Machine-learning estimates for possibly hypothetical materials:

ML-r2SCAN with HSE06 band edges predicts that $\mathrm{Nb_{Y}}$ in YCuF$_4$ in I4$_1$/a (remark: further charges may be stable) has an ε(0/−1) − E$_v$ of 3.0 eV.

ML-HSE06 predicts that $\mathrm{C_{O}}$ in La$_2$O$_3$ in P-3m1 (remark: further charges may be stable) has an ε(0/−1) − E$_v$ of 3.0 eV.

ML-r2SCAN with HSE06 band edges predicts that $\mathrm{Li_{Ca}}$ in CaGeSiO$_5$ in C2/c (remark: further charges may be stable) has an ε(0/−1) − E$_v$ of 1.6 eV.

ML-DD-RSH-CAM gives $\mathrm{V_{Ge}}$ in Bi$_2$GeSe$_4$ in R-3m (remark: further charges may be stable) an ε(0/−1) − E$_v$ of 0.0 eV.

ML-DD-RSH-CAM gives $\mathrm{Ag_{S}}$ in As$_2$S$_3$ in P2$_1$/c (remark: further charges may be stable) an ε(0/−1) − E$_v$ of 2.0 eV.

ML-HSE06 predicts that $\mathrm{N_{Se}}$ in Cs$_2$Pd$_3$Se$_4$ in Fddd (remark: further charges may be stable) has an ε(0/−1) − E$_v$ of 1.1 eV.

ML-r2SCAN with HSE06 band edges gives $\mathrm{V_{Rb}}$ in RbEr$_2$CuS$_4$ in Cmcm (remark: further charges may be stable; 4f levels left out) an ε(0/−1) − E$_v$ of 0.1 eV.

ML-r2SCAN+rVV10 with HSE06 band edges predicts that $\mathrm{Ag_{S}}$ in EuAg$_2$SnS$_4$ in I222 (remark: further charges may be stable) has an ε(0/−1) − E$_v$ of 0.7 eV.

ML-r2SCAN with HSE06 band edges gives $\mathrm{Ge_{P}}$ in BeZnSi$_2$P$_4$ in I-4 (remark: further charges may be stable) an ε(0/−1) − E$_v$ of 0.8 eV.

ML-r2SCAN with HSE06 band edges predicts that $\mathrm{C_{Bi}}$ in Bi$_3$AsS$_6$ in Cmc2$_1$ (remark: further charges may be stable) has an ε(0/−1) − E$_v$ of 0.7 eV.

ML-r2SCAN+rVV10 with HSE06 band edges gives $\mathrm{V_{Ni}}$ in NiGaP$_2$Se$_6$ in P-31c (remark: further charges may be stable) an ε(0/−1) − E$_v$ of 0.5 eV.

ML-r2SCAN with HSE06 band edges gives a Li(Zn) center in ZnAg₂GeS₄ in I4̄ (remark: further charges may be stable) an ε(0/−1) − E$_v$ of 0.1 eV.

ML-DD-RSH-CAM gives Lu on H's site in BaLuHO2 in Imma (remark: further charges may be stable) an ε(0/−1) − E$_v$ of 4.5 eV.

ML-DD-RSH-CAM predicts that $\mathrm{C_{O}}$ in ZnAlGaO$_4$ in R3m (remark: further charges may be stable) has an ε(0/−1) − E$_v$ of 4.5 eV.

ML-HSE06 gives $\mathrm{V_{Y}}$ in K$_3$Y$_2$ScSe$_6$ in C2/m (remark: further charges may be stable) an ε(0/−1) − E$_v$ of 0.6 eV.

ML-DD-RSH-CAM predicts that $\mathrm{Co_{Zn}}$ in ZnSnSbAs in Cc (remark: further charges may be stable) has an ε(0/−1) − E$_v$ of 0.5 eV.